Rough figures, taken from calculations and perturbed at random.

Note on In0.5Ga0.5As on InP(001) with H incorporated interstitially at the interface (1.43×10¹⁴/cm²): dopant energy at the interface relative to that in bulk InP with approximate DFT-r2SCAN is -0.11 eV.
If approximate DFT-r2SCAN is used for O_i at the Ge/Si(001) heterointerface (1.69×10¹⁴/cm²) (remark: a nearly equal site gives another shift), the resulting solute segregation energy ΔE_seg referenced to a bulk-like site in Si is 0.0 eV.
The approximate DFT-HSE06 prediction for the dopant energy at the interface relative to that in bulk In0.5Al0.5As of N substituting for As or P at the In0.5Al0.5As/InP(001) interface (1.43×10¹⁴/cm²) is about 0.30 eV.
Estimated dopant energy at the interface relative to that in bulk In0.5Al0.5As for Te substituting for As at the In0.5Al0.5As/In0.5Ga0.5As(001) heterointerface (1.44×10¹⁴/cm²) (approximate DFT-r2SCAN): -0.3 eV.
Note that the approximate DFT-HSE06 dopant energy at the interface relative to that in bulk In0.5Ga0.5As for O substituting for As at the In0.5Al0.5As/In0.5Ga0.5As(001) heterointerface (1.44×10¹⁴/cm²) is -1.00 eV.
Applied to a substitutional Pb impurity (Ge or Si site) at the Ge-on-Si(110) interface (1.59×10¹⁴/cm²), approximate DFT-r2SCAN gives the solute segregation energy ΔE_seg referenced to a bulk-like site in Si as about 0.0 eV.
The table lists the approximate DFT-r2SCAN solute segregation energy ΔE_seg referenced to a bulk-like site in Ge for the Ge/Si0.25Ge0.75(001) heterojunction with an interfacial Ge or Si atom replaced by Mg (1.59×10¹⁴/cm²) (remark: the alloy is an ordered stand-in) as 0.0 eV.
In approximate DFT-r2SCAN, the dopant energy at the interface relative to that in bulk GaAs associated with P substituting for As at the Al0.5Ga0.5As/GaAs(001) heterointerface (0.78×10¹⁴/cm²) is about -0.11 eV.
Result for O substituting for As at the In0.25Ga0.75As/GaAs(001) heterointerface (1.56×10¹⁴/cm²), approximate DFT-r2SCAN level, dopant energy at the interface relative to that in bulk In0.25Ga0.75As: 0.06 eV.
When the Si0.5Ge0.5/Ge(001) interface containing Na interstitials (0.78×10¹⁴/cm²) (remark: the alloy is an ordered stand-in) is treated with approximate DFT-r2SCAN, the solute segregation energy ΔE_seg referenced to a bulk-like site in Ge is about -0.10 eV.
With the approximate DFT-HSE06 functional, the dopant energy at the interface relative to that in bulk In0.25Ga0.75N for P substituting for N at the In0.25Ga0.75N/GaN(0001) heterointerface (2.85×10¹⁴/cm²) works out to about -0.11 eV.
System: Se substituting for As at the Al0.25Ga0.75As/GaAs(001) heterointerface (0.78×10¹⁴/cm²); functional: approximate DFT-r2SCAN; dopant energy at the interface relative to that in bulk Al0.25Ga0.75As: 0.00 eV.
If approximate DFT-r2SCAN is used for Sn in place of Al or Ga at the interface of AlAs on GaAs(001) (1.56×10¹⁴ per cm²), the resulting dopant energy at the interface relative to that in bulk AlAs is 0.05 eV.
For Tl in place of Ge or Si at the interface of Si0.5Ge0.5 on Si(110) (0.6×10¹⁴ per cm²) (remark: the alloy is an ordered stand-in), the approximate DFT-r2SCAN solute segregation energy ΔE_seg referenced to a bulk-like site in Si is -0.15 eV.
The entry for interstitial lithium at the interface of germanium grown on (001)-oriented Si0.25Ge0.75 (0.79×10¹⁴/cm²) (remark: the alloy is an ordered stand-in) records the approximate DFT-r2SCAN dopant energy at the interface relative to that in bulk Si0.25Ge0.75 as 0.00 eV.
Applied to Sb substituting for As at the In0.5Al0.5As/In0.5Ga0.5As(001) heterointerface (1.44×10¹⁴/cm²), approximate DFT-r2SCAN gives the dopant energy at the interface relative to that in bulk In0.5Ga0.5As as -0.05 eV.
